ML estimates for materials that may not exist:

Calculations on AlB3Te4S2 (R-3) with ML-r²SCAN + spin-orbit coupling yield a r2SCAN gap with the coupling of 1.29 eV.